Approximate values from a learned model for known or invented materials (not first-principles results):

compound, space group, method, result
PaSr2Rb3Se6, "C2/m, #12", ML-r2SCAN+rVV10, effective mass (holes) 2.75 m₀
CuZnSe2O6, "P2_1/c, #14", ML-r2SCAN meta-GGA, effective mass (holes) 8.9 m₀
Mg3PbBaF10, "C2/m, #12", ML-r2SCAN meta-GGA, effective mass (holes) 6.2 m₀
BiFe4As3O15, "I4/mmm, #139", ML-r2SCAN+U, effective mass (holes) 2.80 m₀
NbBa2O3N, "Pnma, #62", "ML-r2SCAN, without spin-orbit coupling, averaged at 300 K, over all directions", average hole effective mass 1.71 m₀
WSnZnO6, "P-31c, #163", ML-r2SCAN meta-GGA, effective mass (holes) 2.69 m₀
Mg4Hf2Pu2NaCs3O17, "P2_1/c, #14", ML-r2SCAN meta-GGA, effective mass (holes) 5.7 m₀
V2K3Br9, "P6_3/m, #176", ML-r2SCAN+U+rVV10, effective mass (holes) 6.0 m₀
C20H24N4O6, "P-1, #2", ML-r2SCAN+rVV10, effective mass (holes) 8.4 m₀
NbScO5, "P222_1, #17", ML-r2SCAN+U, effective mass (holes) 4.1 m₀
AgMgCe2Li4Cl16, "P-1, #2", ML-r2SCAN+rVV10, effective mass (holes) 7.5 m₀
Cu6Ga3Sc2B3Se15, "P2_1/m, #11", "ML-r2SCAN, averaged at 300 K, over all directions", average hole effective mass 1.14 m₀
K6MgS4, P63mc, ML-r2SCAN+rVV10, effective mass (holes) 5.9 m₀
NbZrO3N, "P-1, #2", ML-r2SCAN meta-GGA, effective mass (holes) 2.13 m₀
TaCdAgSe4, "P1, #1", ML-r2SCAN+U, effective mass (holes) 1.26 m₀
Al13H18Br6O, "P-1, #2", ML-r2SCAN+rVV10, effective mass (holes) 4.8 m₀